Estimated by a model fitted to DFT

Formula	Functional	Work of separation [J/m²]
Fm-3m Li2O(111) on R-3m Sb2Te3(0001)	ML-estimated r²SCAN+rVV10	0.28